Machine-learning estimates (not first-principles results):

| Crystal | Theory | Remark | Static relative permittivity εr |
|---|---|---|---|
| amorphous Ta56N44 oxide | ML-DFT (r2SCAN) | a learned potential made the glass | 17.1 |